Calculated results with some random noise added

compound & system & theory & 3D migration barrier [eV] \\
\hline
fcc Ni & C hopping between interstitial positions & approximate r2SCAN & 2.02 \\